{"formula": "triclinic Li18Mg2BeTe12", "sg": "No. 1", "xc": "ML-r2SCAN+rVV10 shifted to the HSE06 gap", "birefringence Δn at 589 nm": 0.010}
{"formula": "CuMnInSe3", "sg": "P-4", "xc": "an ML model of an independent-particle absorption spectrum (r2SCAN+rVV10, shifted to HSE06's gap)", "birefringence Δn at 589 nm": 0.11}
{"formula": "orthorhombic LiBaYTe3", "sg": "No. 63", "xc": "ML-r2SCAN+rVV10 shifted to the HSE06 gap", "birefringence Δn at 589 nm": 0.12}
{"formula": "hexagonal Na3Ba3BiAs2", "sg": "No. 189", "xc": "ML-r2SCAN+rVV10 shifted to the HSE06 gap", "birefringence Δn at 589 nm": 0.15}
{"formula": "Ba3SrPb8S12", "sg": "Pbcm", "xc": "ML-r2SCAN+rVV10 shifted to the HSE06 gap", "birefringence Δn at 589 nm": 0.13}
{"formula": "H5IrO4", "sg": "C2/m", "xc": "ML-r2SCAN shifted to the HSE06 gap", "birefringence Δn at 589 nm": 0.3}
{"formula": "monoclinic K2FeBr2F2", "sg": "No. 14", "xc": "ML-r2SCAN+U shifted to the HSE06 gap", "birefringence Δn at 589 nm": 0.06}
{"formula": "monoclinic CaMgGe3O8", "sg": "No. 12", "xc": "ML-r2SCAN shifted to the HSE06 gap", "birefringence Δn at 589 nm": 0.04}
{"formula": "Na5CrCl8", "sg": "Cmmm", "xc": "ML-r2SCAN+U+rVV10 shifted to the HSE06 gap", "birefringence Δn at 589 nm": 0.011}
{"formula": "orthorhombic BaScPO", "sg": "No. 26", "xc": "ML-r2SCAN shifted to the HSE06 gap", "birefringence Δn at 589 nm": 0.3}
{"formula": "tetragonal C25H20Cl4O8S4Si", "sg": "No. 82", "xc": "ML-r2SCAN+rVV10 shifted to the HSE06 gap", "birefringence Δn at 589 nm": 0.12}
{"formula": "tetragonal Sr(AlH4)2", "sg": "No. 84", "xc": "ML-r2SCAN shifted to the HSE06 gap", "birefringence Δn at 589 nm": 0.017}
{"formula": "tetragonal NaAgIn2Te4", "sg": "No. 82", "xc": "ML-r2SCAN+rVV10 shifted to the HSE06 gap", "birefringence Δn at 589 nm": 0.05}
{"formula": "orthorhombic Sc2(CN2)NBr", "sg": "No. 65", "xc": "ML-r2SCAN shifted to the HSE06 gap", "birefringence Δn at 589 nm": 0.3}
{"formula": "monoclinic UVO4Cl", "sg": "No. 12", "xc": "ML-r2SCAN shifted to the HSE06 gap", "birefringence Δn at 589 nm": 0.3}
{"formula": "orthorhombic NaSr3P2H", "sg": "No. 62", "xc": "ML-r2SCAN shifted to the HSE06 gap", "birefringence Δn at 589 nm": 0.07}
{"formula": "As2CoO3(SO4)", "sg": "Pbcm", "xc": "ML-r2SCAN+U+rVV10 shifted to the HSE06 gap", "birefringence Δn at 589 nm": 0.06}
{"formula": "KNa2CrH6", "sg": "Pnnm", "xc": "ML-r2SCAN shifted to the HSE06 gap", "birefringence Δn at 589 nm": 0.011}
{"formula": "triclinic BeSiAs2", "sg": "No. 1", "xc": "ML-r2SCAN shifted to the HSE06 gap", "birefringence Δn at 589 nm": 0.06}
{"formula": "triclinic SrB7Ti6O24", "sg": "No. 1", "xc": "ML-r2SCAN shifted to the HSE06 gap", "birefringence Δn at 589 nm": 0.5}
{"formula": "rhombohedral Rb3Li5F8", "sg": "No. 166", "xc": "ML-r2SCAN shifted to the HSE06 gap", "birefringence Δn at 589 nm": 0.003}
{"formula": "orthorhombic USe2Br2", "sg": "No. 38", "xc": "ML-r2SCAN+rVV10 shifted to the HSE06 gap", "birefringence Δn at 589 nm": 0.5}
{"formula": "monoclinic Rb(NH3)2Cl", "sg": "No. 15", "xc": "ML-r2SCAN+rVV10 shifted to the HSE06 gap", "birefringence Δn at 589 nm": 0.03}
{"formula": "monoclinic Sr2TiSe8O28", "sg": "No. 14", "xc": "ML-r2SCAN shifted to the HSE06 gap", "birefringence Δn at 589 nm": 0.022}